Estimates for ideal, clean interfaces

## P-3m1 HfSe2(0001) on F-43m ZnS(111)A
ML-r2SCAN+rVV10 results
separation work: 0.29 J/m²

## P6/mmm LaZn5(0001)/P4/mmm TiAl(001)
ML-r2SCAN+rVV10 results
separation work: 3.72 J/m²

## R-3m SrCN2(01-12) on P4mm BaTiO3(110)
ML-r2SCAN+rVV10 results
separation work: 1.32 J/m²

## I41md TaP(001) on Pm-3m LaSn3(100)
ML-r2SCAN+rVV10 results
separation work: 3.49 J/m²

## P63/mmc Tl(10-10)/Cmcm ZrSi2(001)
ML-r2SCAN+rVV10 results
separation work: 1.17 J/m²

## I41/amd Mo2N(100)/Pm-3m HoTl(110)
ML-r2SCAN+rVV10 results
separation work: 2.66 J/m²

## Fm-3m Cu(110)/P63/mmc Tl(10-11)
ML-r2SCAN+rVV10 results
separation work: 1.85 J/m²

## Pm-3n V3Sb(110)/R-3m RbHoO2(10-14)
ML-r2SCAN+rVV10 results
remark: this method failed a lab check: work of separation
separation work: 1.95 J/m²

## Fm-3m HfC(100)/I4/mmm TiGa3(112)
ML-r2SCAN+rVV10 results
separation work: 2.14 J/m²

## I4/mcm Fe2B(001) on I4/m Ba2CaWO6(110)
ML-r2SCAN+rVV10 results
remark: this method failed a lab check: work of separation
separation work: 1.4 J/m²

## Fm-3m HfB12(111) on P63/mmc Nb2AlC(0001)
ML-r2SCAN+rVV10 results
separation work: 7.97 J/m²

## Fm-3m Au(111)/Fm-3m TbTe(100)
ML-r2SCAN+rVV10 results
separation work: 1.67 J/m²

## I4/mmm Li2CN2(101) on I41/amd ScVO4(110)
ML-r2SCAN+rVV10 results
separation work: 0.55 J/m²

## Pm-3m TiIr3(110)/Fm-3m Co2FeAl(100)
ML-r2SCAN+rVV10 results
separation work: 4.85 J/m²

## P6222 NbSi2(0001)/R-3m B6O(0001)
ML-r2SCAN+rVV10 results
remark: this method failed a lab check: work of separation
separation work: 3.34 J/m²

## Fm-3m Li2Te(111) on P63/mmc LiO(10-10)
ML-r2SCAN+rVV10 results
separation work: 0.52 J/m²

## Cmcm Hf3AlN(021)/I-42d AgAlS2(101)
ML-r2SCAN+rVV10 results
remark: this method failed a lab check: work of separation
separation work: 2.41 J/m²

## R-3m TlSbTe2(0001)/R-3m NaYS2(0001)
ML-r2SCAN+rVV10 results
separation work: 0.55 J/m²

## Pnma SrRuO3(010) on I41/a BaWO4(001)
ML-r2SCAN+rVV10 results
remark: this method failed a lab check: work of separation
separation work: 1.54 J/m²

## P6/mmm YGa2(11-20)/P42/nmc ZrO2(101)
ML-r2SCAN+rVV10 results
remark: this method failed a lab check: work of separation
separation work: 1.33 J/m²

## P63/mmc Ta4AlC3(0001)/P63/mmc NbSe2(0001)
ML-r2SCAN+rVV10 results
separation work: 2.36 J/m²

## I4/mmm Hf3Te2(001) on R-3m Sr2NI(10-14)
ML-r2SCAN+rVV10 results
remark: this method failed a lab check: work of separation
separation work: 0.38 J/m²

## Im-3m Li(111)/P-62m Pd2Si(0001)
ML-r2SCAN+rVV10 results
separation work: 2.42 J/m²

## P-3m1 HfTe2(0001)/P-6m2 InSe(0001)
ML-r2SCAN+rVV10 results
remark: this method failed a lab check: work of separation
separation work: 0.27 J/m²